Properties predicted by machine learning for materials that may not exist (not calculations).

Calculations on AuCo3 (P63/mmc) with ML-DFT (r2SCAN) yield a phonon contribution to the Helmholtz free energy (T = 100 K) of 26.3 meV per atom.

With ML-DFT (r2SCAN), we obtain for Ba2SrF6 (Immm) a predicted change in band gap per unit volumetric strain of -4.00 eV.